Calculated results with some random noise added

approximate HSE06 gives the first-neighbour pair formed by Al at a site normally held by Si and the C_O substitutional defect in α-quartz SiO2 (remark: Al_Si–C_O(+3) may not be converged) a transition level above valence band (+3/+1) of 2.13 eV.
approximate HSE06 predicts that the Si-on-Al substitution directly beside substitutional C on the N site in wurtzite AlN (space group P63mc) has an energy of the +1/0 transition above the valence band top of 0.98 eV.
approximate HSE06 predicts that Ta at a site normally held by Hf directly beside In on the Hf sublattice in monoclinic HfO2 (space group P21/c) has a +1/0 level relative to the VBM of -0.32 eV.
approximate HSE06 gives the 1NN complex of substitutional W on the Hf site with Si on the Hf sublattice in Hf0.5Zr0.5O2 in hafnia's polar orthorhombic form, with Hf and Zr in alternate (001) planes (remark: some electrons of Si_Hf–W_Hf(-3) may be the host's own; some electrons of Si_Hf–W_Hf(-6) may be the host's own; Si_Hf–W_Hf(-6) may not be converged; the host may rearrange around Si_Hf–W_Hf(-6)) an energy of the -3/-6 transition above the valence band top of 5.22 eV.